| crystal | symmetry | functional | hole effective mass [m_e] |
|---|---|---|---|
| Tl5At3Br2 | C2/m | ML-r2SCAN+rVV10 | 0.5 |
| Cd2K2S4Sr | C2/m | ML-r²SCAN | 1.3 |
| Ba2NbO6Tl | I4/m | ML-r²SCAN | 1.4 |
| CaF6Zn2 | P-31m | ML-r²SCAN | 8 |